ML-r²SCAN gives tetragonal Cu2HfMg [P4/mmm, No. 123] a bulk modulus of 104 GPa. ML-r²SCAN gives orthorhombic MnPt2Si [Pnma, No. 62] a bulk modulus of 177 GPa. ML-r2SCAN+U predicts that trigonal Cr5CeCsO16 [P3_2, No. 145] has a bulk modulus of 24.3 GPa. ML-r2SCAN+rVV10 predicts that triclinic C2H8Cl3CuLi [P-1, No. 2] has a bulk modulus of 13.7 GPa.